Surrogate-model predictions

compound, space group, system, functional, remark, result
wurtzite GaN, -, Be substituting for Ga and Mn at an interstitial site on neighbouring sites, ML-HSE06, shallow levels aren't counted, transition level above valence band (+2/+1) 1.4 eV
monoclinic HfO2, -, nearest-neighbour pair of the Co_i defect and a single Hf vacancy, surrogate HSE06, shallow levels aren't counted, E(0/-1) − E_VBM 1.75 eV
BN, F-43m, Ag_B-V_N pair, ML-estimated HSE06, shallow levels aren't counted, ε(-1/-2) above the valence band maximum 5.64 eV
c-Si, -, single Ni interstitial directly beside Pd occupying one Si site, estimated HSE06, shallow levels aren't counted, thermodynamic 0/-1 level above the valence band 0.83 eV
β-Ga2O3, -, substitutional Ge on the Ga site adjacent to Nb substituting for Ga, surrogate HSE06, shallow levels aren't counted, E(+3/+2) − E_VBM 2.48 eV
α-Al2O3, -, Mo at an Al site beside C at an Al site, surrogate HSE06, shallow levels aren't counted, transition level above valence band (-3/-4) 6.59 eV
"Hf0.5Zr0.5O2 in hafnia's polar orthorhombic form, with Hf and Zr in alternate (001) planes", -, nearest-neighbour configuration of Ta at a site normally held by Hf and Ti substituting for Zr, ML-predicted HSE06, shallow levels aren't counted, energy of the +1/0 transition above the valence band top 3.61 eV
rock-salt MgO, -, Ge_Mg-Ti_Mg pair, estimated HSE06, shallow levels aren't counted, +1/0 thermodynamic level (from VBM) 4.94 eV
orthorhombic Si2N2O, -, oxygen at a nitrogen site next to substitutional sulfur on the nitrogen sublattice, ML-HSE06, shallow levels aren't counted, ε(+2/0) − E_V 3.46 eV
diamond-cubic Ge, Fd-3m, "C on Ge's site next to interstitial vanadium (V, which isn't a vacancy)", ML-predicted HSE06, shallow levels aren't counted, (0/+) charge transition level above the VBM 0.49 eV
diamond (C), -, complex of an interstitial N atom and Sb occupying one C site at nearest-neighbour separation, ML-predicted HSE06, shallow levels aren't counted, E(+2/+1) − E_VBM 0.68 eV
monoclinic ZrO2, -, complex of sulfur substituting for oxygen and substitutional tantalum on the zirconium sublattice, estimated HSE06, shallow levels aren't counted, energy of the +1/0 transition above the valence band top 4.38 eV